Learned estimates of DFT results for known or invented materials

When a-CaO-SiO2-Al2O3 (33.3 mol% SiO2 and 14.9 mol% Al2O3, balance CaO) is calculated with ML-r²SCAN with HSE06's shift (remark: a learned potential made the glass; this method failed a lab check), the estimated band gap energy by the Tauc method is 5.93 eV.

We ran ML-r2SCAN on the (201) surface of MgTa2Si2 (P4/mbm) and found that its surface energy γ is 1.86 J/m².

When La3Ir on amorphous Al2O3 with 7 O/nm² between them is calculated with ML-r2SCAN (remark: a learned potential made the glass), the work of separation with slabs frozen at the interface geometry is 2.66 J/m².

We ran ML-r2SCAN on Sc4MnGe2Se10 (10-10) (R-3c) and found that its E_vac − E_VBM is 5.36 eV.

We ran ML-r²SCAN with HSE06 band edges on the interface between LaIr5 and c-BN(001) (remark: this method failed a lab check) and found that its ΦBn is 3.94 eV.

When MgAlGe (100) (P4/nmm) is calculated with ML-r2SCAN, the workfunction is 4.05 eV.

When SrO(100)/Cd2GeAs4(100) is calculated with ML-r²SCAN+rVV10 with HSE06 band edges, the band offset VBM(film) − VBM(substrate) is -1.48 eV.

When K2ZrF6 (P-3m1) is calculated with ML-r²SCAN0 (remark: without LO-TO splitting), the top zone-centre optical mode is 603 1/cm.